Surrogate-model predictions

Within ML-estimated r2SCAN+rVV10, P-3m1 Ag2F(01-11) on I4/mmm Pt2Si(101) is found to have a work of interfacial separation of 1.61 J m⁻².

Within ML-estimated r2SCAN+rVV10, Pnma PdGe (011) on top of I4_1/amd Sn (110) is found to have a work of interfacial separation of 1.46 J m⁻².

Pm-3m PaIr3 (100) on top of P4/mmm TiAlN2 (110) [rock salt (100)] was studied in ML-estimated r2SCAN+rVV10, where its work of interfacial separation equals 3.98 J m⁻².

Within ML-estimated r2SCAN+rVV10, P6_3/mmc Tc (0001) on top of C2/m TaTe2 (20-1) is found to have a work of interfacial separation of 1.67 J m⁻².

the interface between TiAl (101) and TaN (10−10) (tungsten carbide structure) was studied in ML-estimated r2SCAN+rVV10 (remark: this method has passed no lab check, and failed one on pairs that react), where its work of separation (WoS) equals 3.05 J m⁻².

Pm-3m ZrRh3 (100) on top of P-4m2 CdZnTe2 (001) [zincblende (100)] was studied in ML-estimated r2SCAN+rVV10 (remark: this method failed a lab check: work of separation), where its work of interfacial separation equals 2.15 J m⁻².

P6_3/mmc Ti (10-10) on top of I4/mmm Ca4As2O (103) was studied in ML-estimated r2SCAN+rVV10 (remark: this method failed a lab check: work of separation), where its work of interfacial separation equals 2.13 J m⁻².

Within ML-estimated r2SCAN+rVV10, Fm-3m DyH2 (111) on top of P6_3/mmc Co (0001) is found to have a work of interfacial separation of 2.4 J m⁻².

R-3m PdCoO2 (01-15) on top of I4/mmm NbPd3 (112) was studied in ML-estimated r2SCAN+rVV10, where its work of interfacial separation equals 3.16 J m⁻².

R-3m Ti8C5(01-15) on Cmcm NbB(010) was studied in ML-estimated r2SCAN+rVV10, where its work of interfacial separation equals 4.64 J m⁻².

Within ML-estimated r2SCAN+rVV10, Pm-3m Pd3Sn (110) on top of Im-3m Ta (110) is found to have a work of interfacial separation of 4.37 J m⁻².

Pm-3m ScAl3 (111) on top of P6_3/mmc Os (0001) was studied in ML-estimated r2SCAN+rVV10, where its work of interfacial separation equals 4.2 J m⁻².

Pm-3n Nb3Au (100) on top of P6_3/mmc Ti2InN (0001) was studied in ML-estimated r2SCAN+rVV10, where its work of interfacial separation equals 4.6 J m⁻².

Within ML-estimated r2SCAN+rVV10, P63/mmc Ti3Al(10-10) on Pc Ag2ZnSiO4(010) (remark: this method failed a lab check: work of separation) is found to have a work of interfacial separation of 3.26 J m⁻².

Within ML-estimated r2SCAN+rVV10, Pm-3m Sc3InN (100) on top of Fm-3m Al (100) is found to have a work of interfacial separation of 2.35 J m⁻².

the interface between Ba (110) and LaScO3 (100) (orthorhombic perovskite type) was studied in ML-estimated r2SCAN+rVV10 (remark: this method failed a lab check: a work of adhesion's change between two substrates), where its work of separation (WoS) equals 0.84 J m⁻².

Pm-3m Sc3InN(100) on P-3m1 CaMg2Sb2(10-11) was studied in ML-estimated r2SCAN+rVV10 (remark: this method failed a lab check: work of separation), where its work of interfacial separation equals 1.32 J m⁻².

Within ML-estimated r2SCAN+rVV10, Fdd2 PdF4 (110) on top of F-43m BP (111)B is found to have a work of interfacial separation of 5.11 J m⁻².

Fm-3m Rh2P (111) on top of P-3m1 Pr2O2S (0001) was studied in ML-estimated r2SCAN+rVV10 (remark: this method failed a lab check: work of separation), where its work of interfacial separation equals 1.62 J m⁻².

Within ML-estimated r2SCAN+rVV10, Cmcm TiSi2 (001) on top of I4/mmm SrGa4 (103) is found to have a work of interfacial separation of 1.66 J m⁻².

P6_3/mmc WS2 (0001) on top of P-43m Cu3VSe4 (110) was studied in ML-estimated r2SCAN+rVV10, where its work of interfacial separation equals 0.44 J m⁻².

Im-3m Ta (110) on top of R-3m KSmS2 (0001) was studied in ML-estimated r2SCAN+rVV10 (remark: this method failed a lab check: work of separation), where its work of interfacial separation equals 0.3 J m⁻².

P6/mmm AlB2(10-11) on F-43m AlSb(100) was studied in ML-estimated r2SCAN+rVV10 (remark: this method failed a lab check: work of separation), where its work of interfacial separation equals 1.41 J m⁻².

P63/mmc NbSe2(0001) on Pm-3m VIr3(111) was studied in ML-estimated r2SCAN+rVV10, where its work of interfacial separation equals 1.82 J m⁻².

Within ML-estimated r2SCAN+rVV10, R-3m PtCoO2(0001) on Fm-3m Rb2Se(110) (remark: this method failed a lab check: work of separation) is found to have a work of interfacial separation of 1.72 J m⁻².

Within ML-estimated r2SCAN+rVV10, I4/mmm VNi3(001) on P4/mmm K2PtCl4(001) (remark: this method failed a lab check: work of separation) is found to have a work of interfacial separation of 0.31 J m⁻².

Within ML-estimated r2SCAN+rVV10, P6_3/mmc Zr2InN (0001) on top of Fm-3m Cu (111) is found to have a work of interfacial separation of 4 J m⁻².

Pm-3m SmRh(110) on P63/mmc MnBi(10-10) was studied in ML-estimated r2SCAN+rVV10, where its work of interfacial separation equals 1.87 J m⁻².

Within ML-estimated r2SCAN+rVV10, Pm-3m NdCd (111) on top of P6_422 TaSi2 (10-10) is found to have a work of interfacial separation of 2.95 J m⁻².

Within ML-estimated r2SCAN+rVV10, the interface between Y (0001) and Al-ended Ta2AlC (0001) (211 MAX type) (remark: this method has passed no lab check, and failed one on pairs that react) is found to have a work of separation (WoS) of 2.96 J m⁻².

Im-3m Na (110) on top of R-3m SrCN2 (11-20) was studied in ML-estimated r2SCAN+rVV10 (remark: this method failed a lab check: work of separation), where its work of interfacial separation equals 0.47 J m⁻².

P4/nmm ZrSiS(001) on Fd-3m MgCu2(100) was studied in ML-estimated r2SCAN+rVV10, where its work of interfacial separation equals 1.4 J m⁻².